# Properties predicted by machine learning (not first-principles results)

[ML-r2SCAN] tetragonal Hf-Ni-Ga-Bi compound Hf₂Ni₂GaBi in I4̄2d: electronic permittivity = 20.7
[ML-HSE06] cubic sodium potassium aluminum hydride (Na₂KAlH₆) in Fm3̄m: electronic permittivity = 3.04
[ML-r2SCAN] tetragonal silver cadmium oxide (Ag₂CdO₂) in P4₃2₁2: electronic permittivity by r2SCAN = 7.16
[ML-r2SCAN] orthorhombic Ti₁₂GeMo₂O₃₂ in Fmmm: electronic permittivity by r2SCAN = 6.60